Machine-learning estimates, not calculations

1. chromium nitride (100) on top of rhombohedral germanium telluride (11-20): ML-predicted r²SCAN+rVV10 work of separation 0.9 J/m^2
2. VNi3(001) on top of iron diphosphide (101): ML-predicted r²SCAN+rVV10 (remark: this method failed a lab check: work of separation) work of separation 4.8 J/m^2
3. Hf5Al3N(10-10) on top of Co2MnGa(110): ML-predicted r²SCAN+rVV10 work of separation 3.9 J/m^2
4. potassium fluoride (100) on top of orthorhombic strontium zirconate (010): ML-predicted r²SCAN+rVV10 work of separation 0.8 J/m^2
5. Ir2Si(100) on top of Co2FeAl(100): ML-predicted r²SCAN+rVV10 work of separation 4.2 J/m^2
6. cubic lead titanate (100) on top of neodymium oxide (0001): ML-predicted r²SCAN+rVV10 work of separation 1.6 J/m^2
7. Pm-3m SrZrO3(110) on R-3m CuRhO2(01-12): ML-predicted r²SCAN+rVV10 work of separation 1.9 J/m^2
8. AuSn4(001) on top of dysprosium oxytelluride (101): ML-predicted r²SCAN+rVV10 (remark: this method failed a lab check: work of separation) work of separation 0.8 J/m^2
9. cobalt monosilicide (110) on top of lutetium phosphate (100): ML-predicted r²SCAN+rVV10 (remark: this method failed a lab check: work of separation) work of separation 0.7 J/m^2
10. ε-GaSe(0001) on top of boron arsenide (111)B: ML-predicted r²SCAN+rVV10 work of separation 0.3 J/m^2
11. Pm-3n W(110) on F-43m GaSb(110): ML-predicted r²SCAN+rVV10 (remark: this method failed a lab check: work of separation) work of separation 2.6 J/m^2
12. titanium(10-10) on top of ThNi2(10-10): ML-predicted r²SCAN+rVV10 work of separation 4.9 J/m^2
13. R-3m LiPb(11-20) on R-3m B(01-12): ML-predicted r²SCAN+rVV10 (remark: this method failed a lab check: work of separation) work of separation 2 J/m^2
14. Pnnm CuSe2(010) on Fm-3m HgF2(111): ML-predicted r²SCAN+rVV10 (remark: this method failed a lab check: work of separation) work of separation 0.7 J/m^2
15. Fd-3m NdMg2(110) on Fm-3m Pt(100): ML-predicted r²SCAN+rVV10 work of separation 4.5 J/m^2
16. cobalt aluminide (110) on top of hafnium ditelluride (0001): ML-predicted r²SCAN+rVV10 work of separation 0.8 J/m^2